These notes report only estimates from a machine-learned model of what the named methods would give, not calculations or measurements. Some random noise has been added.

Going by estimated HSE06 hybrid DFT, the binding energy (neutral pair from neutral constituents, > 0 is attractive) for interstitial B next to interstitial Zn in zinc-blende SiGe (F-43m, an ordered alloy) should be about 1.54 eV.
In estimated HSE06 hybrid DFT, the E_bind (energy cost of separating the pair) for neutral pair from neutral constituents associated with a gold–zinc defect pair (Au(i)–Zn(Ge)) in zinc-blende Si0.5Ge0.5 (modeled as an ordered alloy) is 0.96 eV.
Our estimated HSE06 hybrid DFT estimate of the binding energy (positive if they attract) (between neutral defects) for a Fe–Ag defect pair (Fe_i–Ag_i) in Si is 0.62 eV.
The value we adopt for the estimated HSE06 hybrid DFT E_bind (isolated defects minus complex) for neutral defects of a nearest-neighbor Au_Ge–Ta_i pair in diamond-cubic Ge (Fd-3m) is 1.90 eV.
The estimated HSE06 hybrid DFT result for the interstitial-to-cluster binding energy of one Ni atom in an interstitial position added to a vacant site bordered by four Se in substitutional positions in diamond-cubic Ge (remark: all defects neutral) is 1.1 eV.
Result for an interstitial Mn atom trapped by a vacancy with three B on neighbouring lattice sites in diamond-cubic Ge, estimated HSE06 hybrid DFT level, capture energy (drop in energy on adding one neutral interstitial to the neutral cluster): 3.75 eV.
For the ($\mathrm{Zn_{Ge}}$ + $\mathrm{Mo_{i}}$) complex in diamond-cubic germanium, we find the estimated HSE06 hybrid DFT binding energy of the complex (neutral defects, energy released on pairing) to be 1.5 eV.
We consider an Al–Be defect pair (Al$_{\mathrm{Si}}$–Be$_{\mathrm{Ge}}$) in zinc-blende SiGe (alloy with ordered site occupancy), for which the estimated HSE06 hybrid DFT pair binding energy (neutral defects, positive means attraction) is -0.04 eV.
The estimated HSE06 hybrid DFT number for the total complex binding energy (summed formation energies of the neutral constituents minus that of the neutral cluster) of a complex of one vacancy and one Ge and three S on adjoining lattice sites in diamond cubic Si (Fd-3m, #227) is about 8.6 eV.
Density functional theory with estimated HSE06 hybrid DFT puts the association energy (neutral defects, isolated defects minus complex) for F on Si's site next to interstitial S in zinc-blende SiGe (F-43m, an ordered alloy) at 3.35 eV.
For a system consisting of the SeV cluster in elemental silicon-I with a single H interstitial attached (remark: all defects neutral), the estimated HSE06 hybrid DFT binding energy of the added interstitial is 2.4 eV.
The estimated HSE06 hybrid DFT value of the complex binding energy (neutral defects, positive = bound) for a complex of vanadium in an interstitial position and nitrogen incorporated on the germanium sublattice in zinc-blende SiGe (F-43m, ordered alloy) is 2.6 eV.
Here the neutral-interstitial binding energy for the AlV complex in diamond-cubic Ge (Fd-3m) with an interstitial B atom attached is given by estimated HSE06 hybrid DFT as 5.3 eV.
For interstitial Na held at a vacant site bordered by four Sb in substitutional positions in Si-I (remark: all defects neutral), we find the estimated HSE06 hybrid DFT incremental interstitial binding energy to be 1.2 eV.
For a system consisting of an Ag interstitial defect paired with a Pt interstitial defect (Ag_i–Pt_i) in zinc-blende SiGe (modeled as an ordered alloy), the estimated HSE06 hybrid DFT Eb (neutral pair from neutral constituents, positive means attraction) is 1.11 eV.
Going by estimated HSE06 hybrid DFT, the association energy (neutral pair from neutral constituents, energy cost of separating the pair) for the Cu_Si–Ca_Si complex in zinc-blende Si0.5Ge0.5 (long-range-ordered alloy) should be 1.1 eV.
For interstitial F added to the dopant-decorated vacancy GaV in Si (remark: all defects neutral), the estimated HSE06 hybrid DFT interstitial-to-cluster binding energy is 3.08 eV.
We report the estimated HSE06 hybrid DFT total binding energy (energy released on assembling the neutral cluster from isolated neutral defects) for a single Sb2Te2V defect in diamond cubic Si (Fd-3m) as about 8.68 eV.
